Ga4Al2Bi (#12) by ML-r2SCAN => incompressibility 54 GPa
zirconium (#194), isolated Co solute atom by ML-r2SCAN => E_sol relative to the pure solute element 1.00 eV
(210)-oriented LaTlMo2I3Br3 surface (#83) by ML-r²SCAN+rVV10 => specific surface energy 0.24 J/m^2
Ce5Zr3O16 (C222), (131) surface by ML-r²SCAN+rVV10 => VBM depth below vacuum 6.44 eV
In0.8125Ga0.1875As/Hg0.375Mg0.625S on InP(001) by ML-HSE06+SOC (remark: this method failed a lab check) => CBM of Hg0.375Mg0.625S relative to In0.8125Ga0.1875As 0.39 eV
GaInAs2 (#122), substitutional Ni on the Ga site by ML-HSE06 (remark: further charges may be stable) => charge-state transition level (0/−1) referenced to the VBM 0.14 eV
(100)-oriented Y3Au2Si4 surface (#12) by ML-r2SCAN => vacuum work function 2.95 eV
(20-1)-oriented HfMn12 surface (#5) by ML-r²SCAN+rVV10 => specific surface energy 2.11 J/m^2
Ti (Pm-3n), dilute Pt solute by ML-r2SCAN => E_sol relative to the pure solute element -2.52 eV
calcium diiodide (#189) by ML-r²SCAN and r²SCAN+rVV10 => static εr 7.5
a-(HfO2)0.83(Al2O3)0.136(ZrO2)0.034 by ML-r²SCAN+rVV10 (remark: a learned potential made the glass) => ρ 8.24 g/cm³
Ba2HfS4(001) grown on SnO2(100) by ML-r²SCAN+rVV10 (remark: this method failed a lab check) => work of interfacial separation 0.80 J/m^2
Ge2Sb2Te5(0001)/BaNiO3(10-10) by ML-r²SCAN+rVV10 with HSE06 band edges => VBM of Ge2Sb2Te5 relative to BaNiO3 1.29 eV
LiCuCdGeS4 (#82), neutral S vacancy defect, S-rich by ML-r2SCAN => formation enthalpy 2.33 eV
Rb5AgP2 (#166), Ag vacancy hopping, path: the easiest by ML-r²SCAN on a learned potential's paths => migration barrier Em 1.15 eV
Cu2NiF6 (C2/m), (311) surface, from the bulk band edges by ML-HSE06 => VBM depth below vacuum 8.84 eV
Ba8Mn3Os4WO24 (#221) by ML-r²SCAN+U => formation energy per atom -2.43 eV per atom
GaNb3N6 (#206), substitutional Ni on the Ga site by ML-DD-RSH-CAM (remark: further charges may be stable) => charge-state transition level (0/−1) referenced to the VBM 0.39 eV
MgAlGaSe4 (#4) by ML-r²SCAN and r²SCAN+rVV10 => static εr 7.9
(10-2)-oriented CrSbSe surface (#14), from the bulk band edges by ML-r²SCAN+rVV10 => VBM depth below vacuum 4.86 eV
Bi12GeO20(100) covered by ScGe2(010) by ML-r²SCAN+rVV10 with HSE06 band edges (remark: this method failed a lab check) => barrier height ΦBn 0.44 eV
Cu3Sb (Pmmn) by ML-r²SCAN, quasi-harmonic to first order => r²SCAN orientation-averaged coefficient of linear thermal expansion at room temperature 24.2 10⁻⁶/K
W79Mo9Fe9Si3 metallic glass by ML-r2SCAN (remark: a learned potential made the glass) => ΔEf 0.37 eV per atom
GdMoN3 (#11) by ML-r2SCAN => hole effective mass mp* 1.22 mₑ